# Properties predicted by machine learning (not first-principles results)

| formula | space group | system | functional | remark | result |
|---|---|---|---|---|---|
| Ti3CrS6 | P-31c | (2-1-14) surface | ML-r²SCAN | - | work function Φ 4.85 eV |
| Cd3Mn6Ca4Sb12 | P-3m1 | (10-10) surface | ML-r²SCAN | - | work function Φ 4.26 eV |
| AlN(10−10)–Pd(001) interface | - | - | ML-r²SCAN+rVV10 | this method failed a lab check | W_sep 2.68 J/m² |
| P63/m Sr3GaN3(0001) on R-3m B6As(10-11) | - | - | ML-r²SCAN+rVV10 with HSE06 band edges | - | barrier height for holes going from Sr3GaN3 to B6As 0.07 eV |